Within ML-r2SCAN0, Ba3Fe4O9 (P-1) is found to have an electronic dielectric constant of 3.7.
Within ML-r2SCAN, rhombohedral ThNaPO (R-3m) is found to have an electronic contribution to the dielectric constant from r2SCAN of 6.3.
Within ML-r2SCAN, tetragonal Ga2AlP3 (I-4m2) is found to have an electronic contribution to the dielectric constant from r2SCAN of 9.
orthorhombic InGeSiP (Pmn21) was studied in ML-r2SCAN, where its electronic contribution to the dielectric constant from r2SCAN equals 12.
Within ML-r2SCAN and r2SCAN+rVV10, monoclinic Mg15Ge3Te18C6S16 (C2/m) is found to have an electronic dielectric constant of 7.3.
Within ML-r2SCAN, cubic Ti3WN6 (Ia-3) is found to have an electronic contribution to the dielectric constant from r2SCAN of 16.
Within ML-HSE06, orthorhombic Ca2LaTaN4 (Pmn21) is found to have an electronic dielectric constant of 5.0.
Within ML-HSE06, rhombohedral AlCr(BO3)2 (R-3) is found to have an electronic dielectric constant of 3.5.
CaSc2O4 (Pnma) was studied in ML-r2SCAN, where its electronic dielectric constant equals 4.2.
Within ML-r2SCAN, cubic Lu2FeS4 (Fd-3m) is found to have an electronic contribution to the dielectric constant from r2SCAN of 6.7.
triclinic FeTiO3 (P1) was studied in ML-r2SCAN+U and HSE06, where its electronic dielectric constant equals 5.3.
Within ML-HSE06, hexagonal Al4In4S3O9 (P63/mmc) is found to have an electronic dielectric constant of 4.1.
Within ML-r2SCAN, monoclinic La2AuN3 (C2/c) is found to have an electronic dielectric constant of 10.
cubic La3Cu3Bi4 (I-43d) was studied in ML-r2SCAN and r2SCAN+rVV10, where its electronic dielectric constant equals 26.
monoclinic MgAlF5 (P21/c) was studied in ML-r2SCAN, where its electronic dielectric constant equals 1.9.
hexagonal DyHgBiS4 (P63/m) was studied in ML-r2SCAN, where its electronic contribution to the dielectric constant from r2SCAN equals 7.9.